Similarly, the ML-estimated band gap of Cs2Sr3(P2O7)2 is 6.35 eV.
Similarly, the ML-estimated volume resistivity of In2CrGe is 23 μΩ cm.
Similarly, the ML-estimated lattice constant a of Sm0.03Nd0.97Mg0.8Sb2 (P4/nmm) is 5.529 Å.
Similarly, the ML-estimated Debye θ of Ti1.1Rh0.9 is 372 K.
Similarly, the ML-estimated band gap of ordered Ag2Se0.5Te0.5 is 0.63 eV.